Machine-learning estimates, not calculations

trigonal CaMg2Sb2(0001)/tetragonal lead titanate (100) by ML-r2SCAN+rVV10 -> work of separation 1.3 J/m²